Machine-learning estimates, not calculations

- Pm-3m TiIr3(110) on R-3m RbTmS2(0001): ML-estimated r2SCAN+rVV10 (remark: this method failed a lab check: work of separation) interfacial work of separation 0.5 J/m2
- Sc(0001) on B-ended TaB2(0001) (aluminium diboride structure): ML-estimated r2SCAN+rVV10 (remark: this method has passed no lab check, and failed one on pairs that react) interfacial work of separation 5.3 J/m2